# Output of a DFT surrogate for materials that may not exist (not calculations)

At the ML-r²SCAN+rVV10 level, SrCa3SeS3 (F222) shows a vibrational free energy (100 K) of 29.9 meV/atom.

At the ML-r²SCAN+rVV10 level, cubic SrZrO3(100) covered by BaCO3(001) shows a shortest distance across of 2.28 Å.

At the ML-r²SCAN+rVV10 level, Sn2PdBr (P2_1/m) shows a density of 7.08 g/cm³.

At the ML-r²SCAN+U shifted to the HSE06 gap level, MnPtTeO6 (P4_2nm) shows a refractive index at 589 nm of 2.92.

At the ML-r2SCAN meta-GGA level, Ti4RhSeS7 (P-3m1) shows a highest plasma frequency of 2.68 eV.

According to ML-r²SCAN+rVV10, amorphous Zn66Ge34 at 2.246 g/cm³ (remark: a learned potential made the glass) has a mean bond length of 2.399 Å.

According to ML-r2SCAN meta-GGA, YAl3S6 (P2_1/m) (evaluated at temperature T = 300 K) has a frequency below which heat is carried (50%) of 64.3 cm-1.

At the ML-r2SCAN meta-GGA level, Tb3Ru2Sb3 (Cmcm) shows an elastic constant (C44) of 39.8 GPa.

At the ML-r²SCAN+rVV10 level, thallium hexafluorophosphate (TlPF6) (Pa-3) shows a density of 5.12 g/cm³.

According to ML-r²SCAN+U+rVV10, In3Ni2Cl8 (R-3m) has a volume of 26.0 Å³ per atom.

At the ML-r2SCAN meta-GGA level, Na2ZnOF2 (Cmc2_1) shows a vibrational free energy (600 K) of -98 meV/atom.

According to ML-r2SCAN meta-GGA, CaPd2Ga5 (Immm) has a least unscreened plasma energy over polarisations of 4.80 eV.